Learned estimates of DFT results for possibly hypothetical materials (not first-principles results).

ML-r2SCAN+rVV10 run on amorphous B80H16N4 at 2.025 g/cm³ (remark: a learned potential made the glass) finished: modulus of elasticity in tension = 238 GPa
ML-hybrid DFT (HSE06) run on TaO₂F₅ (No. 44) finished: estimated band gap Eg = 4.75 eV
ML-r2SCAN+U run on ScNiKCl₆ (No. 4) finished: E_form = -1.92 eV/atom
ML-DFT (r2SCAN) run on titanium (No. 194), dilute Mg solute finished: enthalpy of solution from the pure element = 0.65 eV